# Surrogate-model predictions for known or invented materials

## Hg2InAl3Se8 (space group P-4)
ML-r2SCAN+rVV10 results
modulus of rigidity (G): 19.5 GPa

## tetragonal cadmium diarsenide (space group I4122), nickel incorporated on the arsenic sublattice (Ni(As))
ML-r2SCAN+rVV10 with HSE06 band edges results
remark: further charges may be stable
acceptor level (0/-) above Ev: 0.52 eV

## 81.7ZnO·18.3Ga2O3 glass
ML-r2SCAN+rVV10 results
remark: a learned potential made the glass
ρ: 5.36 g/cm3

## orthorhombic BaMnS2 (space group Pnma)
ML-r2SCAN+rVV10 results
me*: 0.84 m0

## a-SiO2 covered by largely disordered MoTl
ML-r2SCAN results
remark: a learned potential made the glass
unrelaxed W_sep: 0.28 J/m^2

## La3RuSi2 (space group C2/c)
ML-r2SCAN results
heat of formation: -0.67 eV atom⁻¹

## Cu16Zn7PdSi8Te16S16 (space group P2), Cu vacancy
ML-HSE06 results
remark: further charges may be stable
acceptor level (0/-) above Ev: 0.07 eV

## Mo solute in hcp Co at 650 K
ML-r2SCAN results
intergranular segregation free energy: -0.25 eV